Output of a DFT surrogate for materials that may not exist (not first-principles results):

amorphous Sn0.71La0.29O1.86 / ML-r²SCAN+rVV10 (remark: a learned potential made the glass) / density 6.42 g/cm³
amorphous Si67B33 oxynitride with 42% N / ML-r²SCAN+rVV10 (remark: a learned potential made the glass) / density 2.39 g/cm³
amorphous phosphorus zirconium silicon oxynitride (Zr/(P+Zr+Si) = 0.24, Si/(P+Zr+Si) = 0.19, N/(N+O) = 0.3) / ML-r²SCAN+rVV10 (remark: a learned potential made the glass) / density 3.33 g/cm³
amorphous Sb42Ni24Se20As14 / ML-r²SCAN+rVV10 (remark: a learned potential made the glass) / density 6.01 g/cm³
amorphous Zn0.46Hf0.37Sn0.17O1.54 / ML-r²SCAN+rVV10 (remark: a learned potential made the glass) / density 7.49 g/cm³
amorphous Hf0.65Zn0.35O1.65 / ML-r²SCAN+rVV10 (remark: a learned potential made the glass) / density 8.51 g/cm³
amorphous Al₂₂.₇Ta₁₀.₃Hf₂.₅O₆₄.₆ / ML-r²SCAN+rVV10 (remark: a learned potential made the glass) / density 5.55 g/cm³
amorphous Fe0.63B0.17P0.2 / ML-r2SCAN meta-GGA (remark: a learned potential made the glass) / density 6.70 g/cm³
amorphous Ga0.55Ti0.3Al0.15O1.65 / ML-r²SCAN+rVV10 (remark: a learned potential made the glass) / density 4.46 g/cm³
amorphous Al55Ti19Y14Mo12 oxide / ML-r²SCAN+rVV10 (remark: a learned potential made the glass) / density 4.09 g/cm³
amorphous Zr0.82Al0.11B0.07 / ML-r2SCAN meta-GGA (remark: a learned potential made the glass) / density 6.11 g/cm³
amorphous P0.69B0.16Al0.15O2.19 / ML-r²SCAN+rVV10 (remark: a learned potential made the glass) / density 2.41 g/cm³
amorphous hafnium magnesium oxynitride (Mg/(Hf+Mg) = 0.43, N/(N+O) = 0.28) / ML-r²SCAN+rVV10 (remark: a learned potential made the glass) / density 7.53 g/cm³
amorphous B69Na31 oxide / ML-r²SCAN+rVV10 (remark: a learned potential made the glass) / density 2.17 g/cm³
amorphous Si65B29Mo6 / ML-r2SCAN meta-GGA (remark: a learned potential made the glass) / density 4.25 g/cm³
amorphous Sn73Ga16Hf11 oxide / ML-r²SCAN+rVV10 (remark: a learned potential made the glass) / density 6.75 g/cm³